Q: What does ML-DFT-r2SCAN give for Cu2Ag6Zn3Si2 (copper silver zinc silicide) (Pmma, No. 51)?
A: The plasma energy ħω_p is 5.54 eV.

Q: What does ML-DFT-r2SCAN give for the (0001) surface of Hf3N2Se2 (P63/mmc)?
A: The work function is 5.05 eV.

Q: What does ML-DFT-r2SCAN give for SrHo2PdO5 (strontium holmium palladium oxide) (P4/mbm, No. 127) (temperature: 300)?
A: The average LTC at 300 K excluding isotope scattering, from r2SCAN Boltzmann transport calculations is 2.63 W/(m·K).

Q: What does ML-r2SCAN, quasi-harmonic to first order give for LaMn2AsN2 (P2_1/m, No. 11)?
A: The mean linear thermal expansion coefficient at 300 K from r2SCAN is 10.0 ppm/K.

Task: estimate the ML-r2SCAN+rVV10 result for the antiferroelectric PbZrO3 (001)/tetragonal BaTiO3 (110) interface (remark: this method failed a lab check).
Answer: work of separation (WoS) 1.27 J m⁻²

Q: What does ML-r2SCAN and r2SCAN+rVV10 give for GaPSe4 (P222)?
A: The optical dielectric constant is 5.48.

Q: What does ML-r2SCAN+U give for Ba2ZrCoO5 (barium zirconium cobalt oxide) (P2_1/c, No. 14) (remark: without LO-TO splitting)?
A: The ω_max(Γ) is 724 cm-1.

Task: estimate the ML-r2SCAN+U result for Er7In9O24 (erbium indium oxide) (R-3, No. 148).
Answer: formation enthalpy -2.81 eV/atom

Q: What does ML-DD-RSH-CAM give for a vacant selenium site (Va_Se) in BaAuSeF (Cmme, No. 67) (remark: further charges may be stable)?
A: The transition level ε(1+/0) measured from the VBM is 0.34 eV.

Task: estimate the ML-HSE06 + spin-orbit coupling result for SiGe (18.75% Ge)/SiGe (12.5% Ge), coherently strained to (001)-oriented Si0.5Ge0.5 (remark: this method failed a lab check).
Answer: Ev(first layer) - Ev(second layer) 0.03 eV

Task: estimate the ML-DFT-r2SCAN result for a CaY/amorphous ZrO2 stack (remark: a learned potential made the glass; this method failed a lab check).
Answer: metal gate effective work function 3.55 eV

Q: What does ML-DFT-r2SCAN give for the (01-1) facet of Nb3VMn8 intermetallic (P1, No. 1)?
A: The work function is 4.00 eV.

Q: What does ML-DFT-r2SCAN give for Mn3Ag2Pt3 intermetallic (Cmmm, No. 65)?
A: The plasma energy ħω_p is 3.55 eV.

Task: estimate the ML-DFT-r2SCAN result for Na(H3PO4)(H2PO4) (P3, No. 143).
Answer: mh 18.5 m_e

Q: What does ML-DFT-HSE06 give for K2Ti12O25 (potassium titanium oxide) (P1, No. 1) (remark: without LO-TO splitting)?
A: The ω_max(Γ) is 959 cm-1.

Task: estimate the ML-r2SCAN+rVV10 result for Mo(110) on Co-ended CoSi(111) (FeSi structure) (remark: this method failed a lab check).
Answer: interfacial cleavage energy 4.50 J m⁻²